Estimates from a network trained on simulations for real and hypothetical materials (not simulated directly).

When amorphous S89Si11 is calculated with ML-r²SCAN with HSE06's shift (remark: a learned potential made the glass; this method failed a lab check), the estimated Tauc band gap is 2.56 eV.